TmPtCuSi2 (I-4m2) / ML-r2SCAN / intraband plasma frequency: 5.41 eV
monoclinic Fe₇Cu₂Ni₅B₄W₂ (No. 8) / ML-r2SCAN / estimated band gap Eg: 0.00 eV
monoclinic AgCrSe₂ (No. 5), interstitial selenium, in the growth that favours it most / ML-r2SCAN with HSE06 band edges (remark: further charges may be stable) / formation energy ΔEf with the Fermi level at the center of the bandgap: 1.82 eV
LaB₆ deposited on Si(110) / ML-r2SCAN / specific interfacial energy: 1.54 J/m²
tetragonal CdGeP₂ (No. 122), phosphorus-site nitrogen, in the growth that favours it most / ML-r2SCAN with HSE06 band edges (remark: further charges may be stable) / formation energy ΔEf with the Fermi level at the center of the bandgap: 1.72 eV
Ag2BiGeO5 (Pm) / ML-r2SCAN+rVV10 / shear modulus: 26.4 GPa
rhombohedral GaWF₆ (No. 148), (022̄1) surface, from the bulk band edges / ML-r2SCAN+U / ionization potential (IP): 7.08 eV
rhombohedral SnSbPSe (No. 160) / ML-r2SCAN / bulk modulus B: 26.7 GPa
Ca8Ag2Sn (Cm) / ML-r2SCAN / intraband plasma frequency: 1.97 eV
Ba3Lu2O6 (Aem2), interstitial H / an ML model of the study of a defect (r2SCAN, against HSE06's band edges) (remark: further charges may be stable) / ΔEf of the defect at midgap under optimal growth conditions for its formation: 0.36 eV
monoclinic KNaPtO₂ (No. 11), (103) surface / ML-r2SCAN / ionization potential (IP): 2.84 eV
tetragonal LaYTi₁₄O₃₂ (No. 75) / ML-HSE06 / estimated band gap Eg: 1.43 eV